1. MoRh3 in contact with 3C-SiC(110): ML-r²SCAN interface energy 1.7 J/m²
2. triclinic In4TlBSe2S11 (P1, No. 1), sulfur vacancy, in the growth that favours it most: ML-r²SCAN+rVV10 with HSE06 band edges (remark: further charges may be stable) formation energy with Fermi level in mid gap 0.6 eV
3. melt-quenched amorphous Si28.3B10O42N19.7: ML-r²SCAN+rVV10 (remark: a learned potential made the glass) Young's modulus 97 GPa
4. tetragonal ZnCdGeS4 (I-4, No. 82): ML-r²SCAN+rVV10 bulk modulus 44 GPa